Estimates for ideal, clean interfaces

| Compound | Functional | Remark | Result |
|---|---|---|---|
| Fd-3m ScNi2(110) grown on P6_3/mmc Ta2GaC(0001) | estimated r2SCAN+rVV10 | - | ideal work of separation (W_sep) 4.9 J m⁻² |
| Pm-3m ZrRu(111) grown on R-3m GaGeTe(0001) | estimated r2SCAN+rVV10 | this method failed a lab check: work of separation | ideal work of separation (W_sep) 1.9 J m⁻² |
| P-3m1 BaMg2Sb2(0001) on F-43m LiZnN(110) | estimated r2SCAN+rVV10 | - | ideal work of separation (W_sep) 1.1 J m⁻² |
| P-42_1c Pd4S(100) grown on I4/mmm SrO2(001) | estimated r2SCAN+rVV10 | this method failed a lab check: work of separation | ideal work of separation (W_sep) 0.9 J m⁻² |
| P-6m2 MoC(11-20) on Fd-3m LuRh2(110) | estimated r2SCAN+rVV10 | - | ideal work of separation (W_sep) 4.1 J m⁻² |
| Fm-3m TbAs(100) grown on Pca2_1 PtGeSe(100) | estimated r2SCAN+rVV10 | this method failed a lab check: work of separation | ideal work of separation (W_sep) 1.3 J m⁻² |
| P-3m1 ZrS2(0001) grown on I4/mcm SrS2(100) | estimated r2SCAN+rVV10 | - | ideal work of separation (W_sep) 0.4 J m⁻² |
| R-3c Al2O3(01-12) grown on Pnma Sr2Si(100) | estimated r2SCAN+rVV10 | - | ideal work of separation (W_sep) 1 J m⁻² |
| Pm-3m ScPt3(111) grown on R-3m PtCoO2(0001) | estimated r2SCAN+rVV10 | - | ideal work of separation (W_sep) 5.4 J m⁻² |
| Ir(111) in contact with NaTaO3(001) | estimated r2SCAN+rVV10 | this method failed a lab check: a work of adhesion's change between two substrates | separation work 1 J m⁻² |
| P4_2/mnm SnO2(100) grown on R-3m Ba2PCl(10-14) | estimated r2SCAN+rVV10 | - | ideal work of separation (W_sep) 1.2 J m⁻² |
| Fm-3m DyH2(110) on P4132 Nb3Al2C(110) | estimated r2SCAN+rVV10 | - | ideal work of separation (W_sep) 2.4 J m⁻² |